Surrogate-model predictions

crystal & method & work of separation [J/m2] \\
\hline
ScPt(110) [Pm-3m] with a lanthanum dihydride (110) [Fm-3m] overlayer & estimated r²SCAN+rVV10 & 1.39 \\